Learned estimates of DFT results (not calculations).

formula	symmetry	system	functional	remark	result
LiGa2Al3O8	P4332	Li and Al on each other's sites, charge: 0	ML-r2SCAN	-	swap energy ΔE<sub>swap</sub> for two nearby atoms 1.53 eV
As<sub>2</sub>Ba<sub>2</sub>Co	Ibam	-	ML-r2SCAN	-	electron effective mass 1.15 m0
antimony	R-3m	isolated Hf impurity	ML-r2SCAN+rVV10	-	enthalpy of solution from the pure element 0.71 eV
amorphous Ge<sub>49</sub>Si<sub>20</sub>Se<sub>31</sub>	-	-	ML-r2SCAN	a learned potential made the glass	static relative permittivity ε<sub>r</sub> 16.6
CsLi<sub>6</sub>NbO<sub>6</sub>	R-3m	-	ML-r2SCAN+U	-	direction-averaged coefficient of linear thermal expansion (CLTE) at 300 K 16.0 10⁻⁶/K
AgCoNi<sub>2</sub>(221)	P4/mmm	-	ML-r2SCAN	-	WF 4.48 eV
amorphous Se<sub>94</sub>S<sub>6</sub>	-	-	ML-r2SCAN+rVV10	a learned potential made the glass	elastic modulus (E) 11.2 GPa
In<sub>3</sub>Se<sub>13</sub>Si<sub>3</sub>Sr<sub>4</sub>Y<sub>4</sub>	P-1	calculated at 300 K	ML-r2SCAN+rVV10	-	lattice thermal conductivity κ<sub>pure</sub> of isotopically pure material 0.75 W/(m K)
C<sub>2</sub>Ca<sub>7</sub>N<sub>2</sub>(100)	P-4m2	-	ML-r2SCAN	-	E<sub>surf</sub> 0.59 J/m²
AgMg(110)/LaScO<sub>3</sub>(100) stack	-	-	ML-r2SCAN+rVV10	this method failed a lab check	separation work 1.21 J/m²
orthorhombic KCuO<sub>2</sub>(010) grown on orthorhombic Ca<sub>3</sub>GeO(110)	-	-	ML-r2SCAN+rVV10 with HSE06 band edges	-	band offset VBM(KCuO<sub>2</sub>) − VBM(Ca<sub>3</sub>GeO) -2.93 eV
Pm-3m FeNi3(110) on Fm-3m Li3Sb(110), fit 2	-	-	ML-r2SCAN+rVV10 with HSE06 band edges	this method failed a lab check	electron Schottky barrier 0.50 eV
indium sulphide	Imm2	In vacancy hopping, ion charge: 2, path: the easiest	ML-HSE06 on a learned potential's paths	-	activation barrier for hopping 0.83 eV
Sc<sub>2</sub>Ta	P6/mmm	-	ML-r2SCAN	-	direction-averaged coefficient of linear thermal expansion (CLTE) at 300 K 8.1 10⁻⁶/K
Ru(0001) on TiB(210) (FeB structure)	-	-	ML-r2SCAN+rVV10	this method failed a lab check	separation work 5.03 J/m²
ZrCuIn	P-62m	(11-21) surface	ML-r2SCAN	-	WF 4.24 eV
Ti<sub>3</sub>Cu<sub>4</sub>/6H-SiC(0001) interface	-	-	ML-r2SCAN with HSE06 band edges	this method failed a lab check	electron Schottky barrier 0.94 eV
Ba2Zn3Ge4	Cmce	-	ML-r2SCAN+rVV10, from the Fermi surface	-	mean plasma frequency 3.23 eV
GaIS	Pnnm	-	ML-r2SCAN+rVV10	-	compression modulus 19.0 GPa
amorphous Si<sub>33</sub>Te<sub>45</sub>Se<sub>22</sub>	-	-	ML-r2SCAN+rVV10	a learned potential made the glass	elastic modulus (E) 15.1 GPa
ZnMgS (43.75% Zn)/InGaP (93.75% In) heterojunction, coherently strained to (110)-oriented GaP<sub>0.875</sub>Sb<sub>0.125</sub>	-	-	ML-HSE06 with spin–orbit coupling	this method failed a lab check	band offset CBM(In<sub>0.9375</sub>Ga<sub>0.0625</sub>P) − CBM(Zn<sub>0.4375</sub>Mg<sub>0.5625</sub>S) -0.66 eV
SiC(110) [F-43m] grown on orthorhombic GeTe(001)	-	-	ML-r2SCAN+rVV10 with HSE06 band edges	-	band offset VBM(SiC) − VBM(GeTe) -1.56 eV
OsRh/SiO<sub>2</sub> interface	-	-	ML-r2SCAN	a learned potential made the glass; this method failed a lab check	WF_eff 4.55 eV
Al3Co on amorphous SiO2	-	-	ML-r2SCAN	a learned potential made the glass	unrelaxed W<sub>ad</sub> 0.60 J/m²
I<sub>18</sub>NaRb<sub>6</sub>Sr<sub>5</sub>	P-1	-	ML-r2SCAN+rVV10	-	compression modulus 13.6 GPa
amorphous In<sub>68</sub>Hf<sub>26</sub>Se<sub>6</sub>	-	-	ML-r2SCAN	a learned potential made the glass	static relative permittivity ε<sub>r</sub> 20.2
BaDyIr<sub>3</sub>O<sub>13</sub>Si<sub>3</sub>	P3	temperature: 300	ML-r2SCAN	-	isotopically pure average lattice thermal conductivity at 300 K (r2SCAN, BTE) 5.0 W/(m K)
Al<sub>2</sub>BiInLa	I4mm	-	ML-r2SCAN	-	ω<sub>p</sub> 4.84 eV
PbHfO<sub>3</sub>/NaSbO<sub>3</sub> heterojunction, coherently strained to (001)-oriented BaTiO<sub>3</sub>	-	-	an ML model of a dielectric-dependent hybrid with spin–orbit coupling	this method failed a lab check	band offset VBM(PbHfO<sub>3</sub>) − VBM(NaSbO<sub>3</sub>) 1.35 eV
ZnCdTe (18.75% Zn)/Zn<sub>0.5</sub>Cd<sub>0.3125</sub>Mg<sub>0.1875</sub>Te heterojunction, coherently strained to (110)-oriented MgSe<sub>0.1875</sub>Te<sub>0.8125</sub>	-	-	ML-HSE06 with spin–orbit coupling	this method failed a lab check	band offset CBM(Zn<sub>0.5</sub>Cd<sub>0.3125</sub>Mg<sub>0.1875</sub>Te) − CBM(Zn<sub>0.1875</sub>Cd<sub>0.8125</sub>Te) 0.23 eV
Ga<sub>2</sub>O<sub>5</sub>Se	P2<sub>1</sub>/c	-	ML-r2SCAN+rVV10	-	hole effective mass 5.9 m0
P63/mmc Hf(0001) on P63/mmc MoS2(0001)	-	-	ML-r2SCAN+rVV10 with HSE06 band edges	this method failed a lab check	electron Schottky barrier 0.67 eV